Machine-learning estimates, not calculations

{"compound": "zinc-blende InP", "space_group": "F-43m", "system": "I on P's site next to P on In's site", "method": "ML-HSE06", "remark": "shallow levels aren't counted", "+2/0 level, VBM-referenced [eV]": 1.19}
{"compound": "bixbyite Sc2O3", "system": "Ba on Sc's site next to Zr on Sc's site", "method": "estimated HSE06", "remark": "shallow levels aren't counted", "transition level above valence band (+1/0) [eV]": 0.91}
{"compound": "InGaZnO4", "space_group": "P2/m", "system": "complex of Li on the Zn site and a W atom occupying a Zn site, an ordered alloy", "method": "surrogate HSE06", "remark": "shallow levels aren't counted", "location of ε(+2/+1) above the valence band edge [eV]": 2.48}
{"compound": "4H-SiC", "system": "Re on C's site next to Sn on C's site", "method": "ML-predicted HSE06", "remark": "shallow levels aren't counted", "ε(+1/0) referenced to the valence band edge [eV]": 2.53}
{"compound": "wurtzite ZnO", "system": "C atom occupying an O site next to Mg on the Zn site", "method": "surrogate HSE06", "remark": "shallow levels aren't counted", "energy of the 0/-1 transition above the valence band top [eV]": 1.94}
{"compound": "fluorite CaF2", "system": "K_i interstitial beside Re at a Ca site", "method": "estimated HSE06", "remark": "shallow levels aren't counted", "+1/0 level relative to the VBM [eV]": 7.47}
{"compound": "wurtzite AlN", "space_group": "P63mc", "system": "N on the Al sublattice paired with Mn at a site normally held by Al at nearest-neighbour distance", "method": "ML-HSE06", "remark": "shallow levels aren't counted", "0/-1 ionization level above the VBM [eV]": 2.77}
{"compound": "monoclinic HfO2", "space_group": "P21/c", "system": "I_O-P_Hf complex", "method": "ML-estimated HSE06", "remark": "shallow levels aren't counted", "transition level above valence band (0/-2) [eV]": 4.66}
{"compound": "rutile GeO2", "system": "nearest-neighbor pair of germanium substituting for oxygen and a Cd_Ge substitution", "method": "ML-predicted HSE06", "remark": "shallow levels aren't counted", "+4/+2 level, VBM-referenced [eV]": 1.41}
{"compound": "diamond cubic Si", "space_group": "Fd-3m", "system": "Se on Si's site next to interstitial vanadium (V, which isn't a vacancy)", "method": "ML-HSE06", "remark": "shallow levels aren't counted", "(2+/1+) charge transition level above the VBM [eV]": 0.12}
{"compound": "monoclinic ZrO2", "system": "one Ti atom in place of a host Zr atom immediately neighbouring Ta substituting for Zr", "method": "ML-HSE06", "remark": "shallow levels aren't counted", "transition level for +1/0 relative to the VBM [eV]": 3.51}
{"compound": "zircon-type HfSiO4", "system": "Ga_Si-Si_Hf pair", "method": "ML-estimated HSE06", "remark": "shallow levels aren't counted", "ε(-2/-3) above the valence band maximum [eV]": 5.84}